# Surrogate-model predictions for real and hypothetical materials

We ran ML-r2SCAN+rVV10 on ZrH₂(101) [I4/mmm] grown on HfN(100) [Fm3̄m] (remark: this method failed a lab check) and found that its ideal work of separation (W_sep) is 2.2 J/m2.